Rough figures, taken from calculations and perturbed at random

wurtzite GaN, manganese diffusing interstitially, q=+2, unpaired electrons: 5 by approximate HSE06 hybrid DFT => migration energy barrier Em parallel to the (0 0 1) plane 1.44 eV
3C-SiC, vacancy-mediated phosphorus diffusion on the silicon sublattice, q=+1 by approximate r2SCAN meta-GGA (remark: In r2SCAN the search met a form with two or more host atoms on other elements' sites, 3.4 eV under the path's top; The program warned of excitonic_instability at the lowest form or on the highest hop, so an electronic state may not be the lowest; At the highest saddle the closed shell isn't the lowest electronic state; If the spin changes on the way, to 2 unpaired electrons, the barrier in r2SCAN could be as low as 5.68 eV; If the spin changes on the way, to 2 unpaired electrons, the barrier in HSE06 could be as low as 6.40 eV) => migration barrier for 3D diffusion 6.26 eV
bulk 2H-WSe2, molybdenum diffusing interstitially, q=+1, unpaired electrons: 5 by approximate r2SCAN meta-GGA => migration energy barrier Em parallel to the (0 0 1) plane 0.79 eV
θ-Al2O3, tungsten diffusing interstitially, q=+2, unpaired electrons: 2 by approximate HSE06 hybrid DFT => migration energy along [0 1 0] 1.33 eV
rhombohedral LaAlO3, phosphorus diffusing interstitially, q=+5 by approximate HSE06 hybrid DFT (remark: r2SCAN's barrier changed by +0.54 eV from the smaller supercell to the larger, so it may not be converged in the cell's size) => migration barrier for 3D diffusion 1.54 eV